These calculated values have been blurred a little, so none is exact

4H-SiC, Al on Si's site next to O on C's site by approximate HSE06 -> transition level below conduction band (+1/0) 0.2 eV
α-quartz SiO2, substitutional N on the O site with B occupying one Si site as its nearest neighbour by approximate HSE06 -> -1/-2 level below the conduction band minimum 1.43 eV
alpha-Al2O3 (R-3c), single Zn atom replacing Al immediately neighbouring a vacancy left by a missing Al atom by approximate HSE06 (remark: Zn_Al–v_Al(+1) can rearrange into a lower defect; Zn_Al–v_Al(0) can rearrange into a lower defect; Zn_Al–v_Al can rearrange into a lower defect) -> ε(+1/0) measured down from the conduction band edge 7.14 eV
bixbyite In2O3 (Ia-3), F substituting for O next to interstitial F by approximate HSE06 -> charge transition level (+1/0) below the conduction band minimum 2.23 eV
quartz-type GeO2, one Al atom in place of a host Ge atom in the first coordination shell of the Y-on-Ge substitution by approximate HSE06 (remark: Al_Ge–Y_Ge can rearrange into a lower defect; the host may rearrange around Al_Ge–Y_Ge(+2)) -> E_C − ε(+2/0) 4.81 eV
silicon, single In atom replacing Si immediately neighbouring interstitial Si by approximate HSE06 -> transition level below conduction band (+1/0) 0.38 eV
HfSiO4 (I41/amd), nearest-neighbour pair of the V_O defect and an empty Hf lattice site by approximate HSE06 (remark: the host may rearrange around v_Hf–v_O(+3); v_Hf–v_O(+3) may not be converged; the host may rearrange around v_Hf–v_O(+2)) -> transition level below conduction band (+3/+2) 7.14 eV
monoclinic HfO2 (P21/c), complex of C replacing an O atom and Ta at a Hf site by approximate HSE06 (remark: at or just beyond a band edge in HSE06) -> distance of the -2/-3 level below the conduction band -0.07 eV
diamond, S_C-Si_C pair by approximate HSE06 -> distance of the +2/+1 level below the conduction band 2.76 eV
bulk hexagonal BN, magnesium at a boron site next to nitrogen substituting for boron by approximate HSE06 -> charge transition level (+2/+1) below the conduction band minimum 5.01 eV
ZrSiO4 (I41/amd), single P atom replacing Si next to the La_Zr substitutional defect by approximate HSE06 -> CBM-referenced depth of ε(0/-2) 0.69 eV
cubic CaF2, La on Ca's site next to O on F's site by approximate HSE06 (remark: the host may rearrange around La_Ca–O_F(+2)) -> ε(+2/+1) measured down from the conduction band edge 7.77 eV
MgO (Fm-3m), nearest-neighbour pair of the H_i defect and Ti on the Mg sublattice by approximate HSE06 -> 0/-1 thermodynamic level below the CBM 0.46 eV
rhombohedral LaAlO3, Hf in place of one Al atom next to a vacant La site by approximate HSE06 (remark: the host may rearrange around Hf_Al–v_La(0)) -> transition level below conduction band (0/-1) 4.31 eV
β-Ga2O3 (C2/m), nearest-neighbor pair of a H interstitial and Mg on the Ga site by approximate HSE06 -> energy of the +1/0 transition below the conduction band bottom 3.74 eV
cubic Y2O3 (Ia-3), vacant Y site as a nearest neighbour of substitutional Ge on the Y site by approximate HSE06 (remark: Ge_Y–v_Y(-4) may not be converged) -> CBM-referenced depth of ε(-2/-4) 0.74 eV